Machine-learning estimates, not calculations

## P21/c LaVO4(011) on Pbam Ca2SnO4(111)
ML-r2SCAN+rVV10 results
work of separation (WoS): 1.18 J/m2

## hexagonal Nb4AlC3(0001) grown on rhombohedral Ba3Nb2O8(01-12)
ML-r2SCAN+rVV10 results
remark: this method failed a lab check: work of separation
work of separation (WoS): 1.15 J/m2

## WC-type MoP(10-11) grown on B2 TiRe(110)
ML-r2SCAN+rVV10 results
work of separation (WoS): 5.03 J/m2

## R-3m CaCN2(01-12) on P-3m1 MgI2(0001)
ML-r2SCAN+rVV10 results
work of separation (WoS): 0.26 J/m2

## α-V3S(100) grown on monoclinic Ni3Sn4(100)
ML-r2SCAN+rVV10 results
work of separation (WoS): 3 J/m2

## fluorite-type DyH2(111) grown on hexagonal Pr(0001)
ML-r2SCAN+rVV10 results
work of separation (WoS): 1.73 J/m2

## CoAl(110) on Ta-ended TaN(10−12) (tungsten carbide structure)
ML-r2SCAN+rVV10 results
remark: this method has passed no lab check, and failed one on pairs that react
interfacial cleavage energy: 3.72 J/m2

## cubic AlP(110) grown on orthorhombic CsPbBr3(010)
ML-r2SCAN+rVV10 results
work of separation (WoS): 0.74 J/m2

## MoSi2-type OsAl2(101) grown on cubic K2O(110)
ML-r2SCAN+rVV10 results
work of separation (WoS): 2.12 J/m2

## K(110) on top of CaO(001)
ML-r2SCAN+rVV10 results
remark: this method failed a lab check: a work of adhesion's change between two substrates
interfacial cleavage energy: 0.26 J/m2

## Immm Na2PtO2(010) on P-3m1 SnS2(0001)
ML-r2SCAN+rVV10 results
work of separation (WoS): 0.65 J/m2

## tetragonal Ta4N5(001) grown on orthorhombic InI(010)
ML-r2SCAN+rVV10 results
remark: this method failed a lab check: work of separation
work of separation (WoS): 0.89 J/m2

## TiAl(101) on top of VC(110)
ML-r2SCAN+rVV10 results
remark: this method has passed no lab check, and failed one on pairs that react
interfacial cleavage energy: 4.76 J/m2

## Fm-3m ScSe(100) on Cmcm ScGe2(021)
ML-r2SCAN+rVV10 results
work of separation (WoS): 1.34 J/m2

## cubic Laves phase NdPt2(100) grown on MAX-phase Zr2InN(0001)
ML-r2SCAN+rVV10 results
work of separation (WoS): 3.73 J/m2

## P63/mmc Re(0001) on P42/mnm IrO2(110)
ML-r2SCAN+rVV10 results
work of separation (WoS): 3.26 J/m2

## NaCl-type ErAs(100) grown on orthorhombic ZrGe2(001)
ML-r2SCAN+rVV10 results
work of separation (WoS): 1.29 J/m2

## Pm-3m Ni3Si(100) on R-3m NaTlO2(10-14)
ML-r2SCAN+rVV10 results
remark: this method failed a lab check: work of separation
work of separation (WoS): 2.35 J/m2

## B2 YAg(111) grown on monoclinic In2Ge2O7(010)
ML-r2SCAN+rVV10 results
remark: this method failed a lab check: work of separation
work of separation (WoS): 3.13 J/m2

## Fm-3m Cu(100) on P63/mmc BaAgP(10-10)
ML-r2SCAN+rVV10 results
remark: this method failed a lab check: work of separation
work of separation (WoS): 1.26 J/m2

## rhombohedral ZnPtF6(01-12) grown on pyroxene-type BiGaO3(010)
ML-r2SCAN+rVV10 results
work of separation (WoS): 0.41 J/m2

## cubic LaTe(100) grown on cubic MgPd(110)
ML-r2SCAN+rVV10 results
work of separation (WoS): 1.44 J/m2

## rock-salt LiF(100) grown on hexagonal LaSeF(10-10)
ML-r2SCAN+rVV10 results
work of separation (WoS): 0.32 J/m2

## scheelite-type ZrGeO4(112) grown on tetragonal YPO4(100)
ML-r2SCAN+rVV10 results
work of separation (WoS): 1.86 J/m2